Machine-learning estimates, not calculations

## polar orthorhombic HfO2 (Pca21), Al on Hf's site next to Nb on Hf's site
surrogate HSE06 results
fixed-charge binding energy (q = -5): -0.26 eV